Approximate values from a learned model for known or invented materials (not calculations).

compound & symmetry & method & remark & result \\
\hline
Al0.0625Ga0.9375As/In0.4375Ga0.5625P on GaAs(001) & - & ML-HSE06 with spin–orbit coupling & this method failed a lab check & band offset VBM(first layer) − VBM(second layer) 0.43 eV \\
Mo₃O₁₈RhTl₂V₃ & No. 2 & ML-r²SCAN & - & hole effective mass 6.6 m_e \\
GeLi₂Se₂ & No. 11 & ML-G0W0 with spin-orbit coupling & - & predicted energy band gap 1.43 eV \\
NiP₂S₆Zn & No. 4 & ML-HSE06 & - & predicted energy band gap 2.86 eV \\
C₁₂N₂O₃SZn₁₄ & No. 2 & ML-r2SCAN+rVV10 & - & hole effective mass 1.20 m_e \\
V3Cr3Mn2 & Pmmm & ML-r²SCAN & - & bulk modulus K 99 GPa \\
GaRu₄Sc₃ & No. 123 & ML-r²SCAN & - & bulk modulus K 167 GPa \\
Be₂CaMgO₆Zn₂ & No. 15 & ML-HSE06 & - & optical dielectric constant 3.31 \\